A fitted model's guesses for real and hypothetical materials (not calculations).

crystal & space group & system & method & formation enthalpy [eV] \\
\hline
monoclinic Sr$_{2}$SiSe$_{4}$ & P2$_{1}$/m & neutral missing Si atom (VSi), at the Si-rich extreme & ML-r²SCAN+rVV10 & 3.69 \\
NaHf2TaN4 & R-3m & neutral N vacancy, N-rich & ML-r2SCAN meta-GGA & 3.58 \\
orthorhombic Ta$_{5}$Mn$_{2}$Nb$_{3}$VW$_{2}$ & Pmma & neutral missing vanadium atom (Va$_{\mathrm{V}}$), at the V-rich extreme & ML-r2SCAN meta-GGA & 2.76 \\
NbO2 & Pnma & neutral O vacancy, O-rich & ML-r²SCAN+U & 5.30 \\
orthorhombic Ca$_{2}$Si$_{6}$S$_{13}$ & Pbca & neutral missing Si atom (VSi), at the Si-rich extreme & ML-r2SCAN meta-GGA & 2.14 \\
orthorhombic CaAg$_{4}$Ge$_{2}$ & Cmmm & neutral missing Ge atom (VGe), at the Ge-rich extreme & ML-r2SCAN meta-GGA & 1.26 \\
monoclinic Ba$_{4}$AmO(BO$_{3}$)$_{3}$ & Cm & neutral missing O atom (VO), at the O-rich extreme & ML-r2SCAN meta-GGA & 5.40 \\
rhombohedral Ca$_{3}$Sn$_{2}$Te$_{4}$ & R-3m & neutral missing Ca atom (VCa), at the Ca-rich extreme & ML-r2SCAN meta-GGA & 4.02 \\
monoclinic Ba$_{2}$SrY$_{4}$Al$_{2}$O$_{12}$ & P2/c & neutral missing Sr atom (VSr), at the Sr-rich extreme & ML-r2SCAN meta-GGA & 9.01 \\
tetragonal ordered AlSb$_{0.5}$As$_{0.5}$ & P-4m2 & neutral missing As atom (VAs), at the As-rich extreme & ML-r²SCAN+rVV10 & 4.28 \\
rhombohedral Sr$_{2}$AgAs & R-3m & neutral missing Ag atom (VAg), at the Ag-rich extreme & ML-r2SCAN meta-GGA & 0.13 \\
Mg2SiSnO6 & Fm-3m & neutral Si vacancy, Si-rich & ML-r2SCAN meta-GGA & 13.48 \\
orthorhombic NaZr$_{2}$Sb$_{3}$ & Cmcm & neutral missing Sb atom (VSb), at the Sb-rich extreme & ML-r2SCAN meta-GGA & 1.96 \\
monoclinic Hg$_{3}$SeS$_{2}$ & Cc & neutral missing Hg atom (VHg), at the Hg-rich extreme & ML-r2SCAN meta-GGA & 1.67 \\
rhombohedral KBa$_{3}$Ge$_{2}$Au$_{4}$O$_{19}$ & R3 & neutral missing O atom (VO), at the O-rich extreme & ML-r2SCAN meta-GGA & -0.49 \\
orthorhombic iron monophosphide (FeP) & Pnma & neutral missing Fe atom (VFe), at the Fe-rich extreme & ML-r2SCAN meta-GGA & 2.03 \\
orthorhombic AgMgGaTe$_{3}$ & C222$_{1}$ & neutral missing Te atom (VTe), at the Te-rich extreme & ML-r2SCAN meta-GGA & 2.41 \\
cubic Pd$_{3}$Co$_{8}$Si$_{5}$ & Pm-3m & neutral missing Pd atom (VPd), at the Pd-rich extreme & ML-r2SCAN meta-GGA & 0.69 \\
tetragonal nickel digermanide (NiGe$_{2}$) & I4/mcm & neutral missing Ge atom (VGe), at the Ge-rich extreme & ML-r2SCAN meta-GGA & 0.11 \\
monoclinic Y$_{2}$CuGe & P2$_{1}$/m & neutral missing Cu atom (VCu), at the Cu-rich extreme & ML-r2SCAN meta-GGA & 0.80 \\
Cu2SiO3 & P21 & neutral O vacancy, O-rich & ML-r2SCAN meta-GGA & 4.21 \\
trigonal Rb$_{3}$Y(BO$_{3}$)$_{2}$ & P-3m1 & neutral missing B atom (VB), at the B-rich extreme & ML-r2SCAN meta-GGA & 9.46 \\
orthorhombic Cs$_{2}$AgVTe$_{4}$ & Fddd & neutral missing Ag atom (Va$_{\mathrm{Ag}}$), at the Ag-rich extreme & ML-r²SCAN+rVV10 & 1.06 \\
Co3Ge2In18 & Fd-3m & neutral Ge vacancy, Ge-rich & ML-r2SCAN meta-GGA & 0.31 \\